A fitted model's guesses for real and hypothetical materials.

According to ML-r2SCAN, Sr2Y2O5 (space group No. 15) (temperature: 300) has a directionally averaged lattice thermal conductivity κl at room temperature for a monoisotopic composition (Peierls–Boltzmann equation, r2SCAN) of 5.1 W/(m K).
According to ML-r2SCAN, Na5SrTaP4 (space group No. 146) has a directionally averaged lattice thermal conductivity κl at room temperature for a monoisotopic composition (Peierls–Boltzmann equation, r2SCAN) of 1.41 W/(m K).
According to ML-r2SCAN, Sr2Al2Se5 (space group No. 61) (temperature: 300) has a directionally averaged lattice thermal conductivity κl at room temperature for a monoisotopic composition (Peierls–Boltzmann equation, r2SCAN) of 0.95 W/(m K).
At the ML-r2SCAN+U level, perovskite TmGaO3 (calculated at 300 K) shows a lattice thermal conductivity κl in the absence of isotopic disorder of 6.5 W/(m K).